Crystal, Functional, Φ_Bn [eV]
Re (0001)–PbF2 (110) (fluorite structure) interface, ML-r2SCAN+rVV10 with HSE06 band edges, 2.29